Provenance: each value below was estimated by a machine-learned model emulating the named method, and none was calculated or measured. Some random noise has been added.

Modelling InTaO4(010) (wolframite type) coated with Pt(001), with Zr at 0.77 monolayer coverage at the boundary (remark: not checked against measurements) with estimated r²SCAN, one finds that the relaxed interfacial work of separation is 3.1 J m⁻².
This section concerns a film of Bi(0001) on W-terminated WC(0001) (tungsten carbide type) with 10.3 Cl atoms per square nanometre at the interface (remark: not checked against measurements), whose relaxed interfacial work of separation in estimated r²SCAN is about 0.08 J m⁻².
For the Sn(100)-on-PtSi(111) (MnP type) interface carrying 5.3 atoms/nm² of Mg (remark: this method has passed no lab check, and failed one on pairs that react), the estimated r²SCAN+rVV10 relaxed interfacial work of separation is 1.7 J m⁻².
The short answer is that the estimated r²SCAN relaxed work of separation for a film of TiN(001) on WSi2(001) (molybdenum disilicide type) with F at 9.7 atoms per nm² at the interface (remark: not checked against measurements) is 0.1 J m⁻².
The estimated r²SCAN value of the impurity-modified work of separation for CuZn(110) bonded to Ni2B(101) (CuAl2 type) with 4.2e14 atoms/cm² of B in between (remark: not checked against measurements) is 2.8 J m⁻².
